Estimates for ideal, clean interfaces

cubic MgAu(110)/orthorhombic BaSiO₃(001) stack
functional: surrogate r2SCAN+rVV10
remark: this method failed a lab check: work of separation
work of interfacial separation: 1.07 J m-2

anti-ThCr2Si2-type Gd₂BiO₂(001)/A15 Nb₃Au(100) stack
functional: surrogate r2SCAN+rVV10
work of interfacial separation: 3 J m-2

cubic Fe(100)/cubic SrZrO₃(100) stack
functional: surrogate r2SCAN+rVV10
remark: this method failed a lab check: work of separation
work of interfacial separation: 2.47 J m-2

Os(0001)/YTaO₄(−111) (M′-fergusonite type)
functional: surrogate r2SCAN+rVV10
remark: this method failed a lab check: a work of adhesion's change between two substrates
work of separation (WoS): 1.4 J m-2